Learned estimates of DFT results for materials that may not exist (not first-principles results).

ML-HSE06 + SOC gives InGaAs (In content 37.5%)/In₀.₅₆₂₅Ga₀.₄₃₇₅As₀.₇₅P₀.₂₅ on InP(001) (remark: this method failed a lab check) a VBO (In₀.₃₇₅Ga₀.₆₂₅As − In₀.₅₆₂₅Ga₀.₄₃₇₅As₀.₇₅P₀.₂₅) of 0.12 eV.
ML-HSE06 + SOC gives InGaP (In content 87.5%)/GaPSb (Sb content 50%) on GaSb(001) (remark: this method failed a lab check) a VBO (In₀.₈₇₅Ga₀.₁₂₅P − GaP₀.₅Sb₀.₅) of -0.56 eV.
ML-HSE06 + SOC gives MgS₀.₁₂₅Se₀.₀₆₂₅Te₀.₈₁₂₅/CdTe on CdTe(110) (remark: this method failed a lab check) a VBO (MgS₀.₁₂₅Se₀.₀₆₂₅Te₀.₈₁₂₅ − CdTe) of -0.65 eV.
ML-HSE06 + SOC gives GaAs0.3125P0.6875/Ge on InP(110) (remark: this method failed a lab check) a VBO (GaAs₀.₃₁₂₅P₀.₆₈₇₅ − Ge) of -0.66 eV.